Learned estimates of DFT results for possibly hypothetical materials (not simulated directly).

Within ML-HSE06 hybrid DFT, neutral V_O in strontium tungstate (I4_1/a) (oxygen-rich environment) is found to have a defect formation enthalpy ΔHf of 5.55 eV. Within ML-r2SCAN meta-GGA, neutral V_Mg in As6 Cu3 La3 Li1 Mg2 (P31m) (magnesium-rich environment) is found to have a defect formation enthalpy ΔHf of 2.39 eV. Within ML-r2SCAN meta-GGA, neutral V_Y in Gd1 O3 Y2 (P-3m1) (yttrium-rich environment) is found to have a defect formation enthalpy ΔHf of 1.06 eV. Neutral V_O in Ga1 O7 Ti8 (Cmmm) (oxygen-rich environment) was studied in ML-r2SCAN meta-GGA, where its defect formation enthalpy ΔHf equals 5.31 eV. Neutral V_Cu in Cu1 Ra1 S2 (Cmcm) (copper-rich environment) was studied in ML-r2SCAN+rVV10, where its defect formation enthalpy ΔHf equals 0.99 eV. Within ML-r2SCAN meta-GGA, a neutral Sn vacancy in Sn3Ga4 (P4/mmm) (Sn-rich) is found to have a defect formation enthalpy ΔHf of 0.40 eV. Neutral V_S in Cr1 Pr1 S3 (Pmma) (sulfur-rich environment) was studied in ML-r2SCAN meta-GGA, where its defect formation enthalpy ΔHf equals 2.41 eV. Within ML-r2SCAN meta-GGA, a neutral N vacancy in Li3LuN2 (Ia-3) (N-rich) is found to have a defect formation enthalpy ΔHf of 4.29 eV.